The point defect H_i in In2MoO4(TeO3)2 (P21/c) was studied in ML-DFT-HSE06 (remark: further charges may be stable), where its (+1/0) defect level above the top of the valence band equals 2.78 eV.
Within ML-r2SCAN with HSE06 band edges, N on B's site in B17O21N3 (P1) (in the growth that favours it most) (remark: further charges may be stable) is found to have a defect formation energy with E_F halfway between the VBM and CBM of 5.63 eV.
Within an ML model of a dielectric-dependent hybrid + SOC, the β-AlGaO3/β-AlIn0.25Ga0.75O3 heterojunction, (010) orientation, at the in-plane lattice constant of β-Ga2O3 (remark: this method failed a lab check) is found to have a conduction band step from β-AlGaO3 to β-AlIn0.25Ga0.75O3 of -0.47 eV.
Within ML-HSE06 + SOC, AlAs0.0625Sb0.9375/Al0.375In0.625As0.625Sb0.375 on InP(001) (remark: this method failed a lab check) is found to have a conduction band step from AlAs0.0625Sb0.9375 to Al0.375In0.625As0.625Sb0.375 of -0.39 eV.
A (301)-oriented surface of Y5InGa2 intermetallic (I4/mcm) was studied in ML-DFT-r2SCAN, where its surface energy per unit area equals 1.19 J m⁻².
Within an ML model of the study of a defect (r2SCAN, against HSE06's band edges), the point defect Mn_Sc in scandium niobium oxide ScNbO4 (P2/c) (remark: further charges may be stable) is found to have an E_f(defect) at E_F = (E_V + E_C)/2 for the most favorable chemical potentials of 0.00 eV.
N7H6Br2O3S (C2/c) was studied in ML-r2SCAN+rVV10, where its electron effective mass m* equals 8.7 mₑ.
Within ML-r2SCAN+rVV10, Nd3HfO (Pm-3m) (remark: 4f levels left out) is found to have an estimated energy gap of 0.00 eV.
Within ML-DFT-r2SCAN, Zr2O2SeS (P4mm) (at a temperature of 300 K) is found to have a lattice thermal conductivity without isotope scattering of 11.0 W/m-K.
Within ML-DFT-r2SCAN, Ti8CoCu3 intermetallic (P4/mmm) is found to have a formation enthalpy of -0.15 eV atom⁻¹.
crystalline MoScC2 in contact with a-HfO2 was studied in ML-DFT-r2SCAN (remark: a learned potential made the glass), where its work of separation W_sep without relaxation equals 2.14 J m⁻².
The point defect V_Bi^0 in Bi2TeSe2 (R3m) (Bi-rich conditions) was studied in ML-r2SCAN+rVV10, where its formation enthalpy equals 2.54 eV.
crystalline ZrAlC2 in contact with a-Al2O3 was studied in ML-DFT-r2SCAN (remark: a learned potential made the glass; this method failed a lab check), where its metal gate effective work function equals 3.54 eV.
Pm-3m LaMg(111) deposited on F-43m BeTe(110) was studied in ML-r2SCAN+rVV10 (remark: this method failed a lab check), where its work per unit area to separate the interface into two free surfaces equals 1.34 J m⁻².
Y-Si-Sn-Sb amorphous alloy (25 at.% Si, 21 at.% Sn and 12 at.% Sb, balance Y) was studied in ML-r2SCAN+rVV10 (remark: a learned potential made the glass), where its Young's modulus E equals 65 GPa.
Within ML-r2SCAN+rVV10, Im-3m Nb(110) deposited on I41/amd Sn(100) (remark: this method failed a lab check) is found to have a work per unit area to separate the interface into two free surfaces of 2.85 J m⁻².